Estimates from a network trained on simulations for possibly hypothetical materials (not first-principles results).

| compound | symmetry | functional | remark | result |
|---|---|---|---|---|
| amorphous B58In28Se14 oxide | - | ML-r²SCAN+rVV10 | a learned potential made the glass | density (d) 3.95 g/cm³ |
| SrPtCuIn5 | Imm2, No. 44 | ML-r²SCAN | - | modulus of elasticity in shear 30.1 GPa |